# Estimates from a network trained on simulations for real and hypothetical materials (not calculations)

AuScSeS (space group P3m1); ML-r2SCAN+rVV10; mean linear thermal expansion at 300 K 7.9 ppm/K
Ca2Bi10O17 (space group Cm, monoclinic); ML-DFT (r2SCAN); mean linear thermal expansion at 300 K 11.3 ppm/K
Ca2Pd2Sn3 (space group C2/m); ML-r2SCAN, quasi-harmonic to first order; mean linear thermal expansion at 300 K by r2SCAN 16.5 10⁻⁶/K
KGeB3 (space group R-3m); ML-r2SCAN, quasi-harmonic to first order; mean linear thermal expansion at 300 K by r2SCAN 8.3 10⁻⁶/K
Sc2Ga3 (space group P4/mbm, tetragonal); ML-DFT (r2SCAN); mean linear thermal expansion at 300 K 13.8 ppm/K
ordered BaSrSi0.5Sn0.5O4 (space group P2_1/c, monoclinic); ML-r2SCAN, quasi-harmonic to first order; mean linear thermal expansion at 300 K by r2SCAN 11.3 10⁻⁶/K
MgCoSb (space group P4/nmm); ML-r2SCAN, quasi-harmonic to first order; mean linear thermal expansion at 300 K by r2SCAN 15.1 10⁻⁶/K
ordered SrTe0.75Se0.25 (space group P-43m, cubic); ML-r2SCAN+rVV10; mean linear thermal expansion at 300 K 6.3 ppm/K
BaPt2O3 (space group I-4m2, tetragonal); ML-r2SCAN, quasi-harmonic to first order; mean linear thermal expansion at 300 K by r2SCAN 6.2 10⁻⁶/K
CaNbO4 (space group I41/a); ML-r2SCAN, quasi-harmonic to first order; mean linear thermal expansion at 300 K by r2SCAN 10.2 10⁻⁶/K
Ca4SnAs4 (space group Cc); ML-DFT (r2SCAN); mean linear thermal expansion at 300 K 13.7 ppm/K
MgAlC (space group R3, rhombohedral); ML-DFT (r2SCAN); mean linear thermal expansion at 300 K 8.6 ppm/K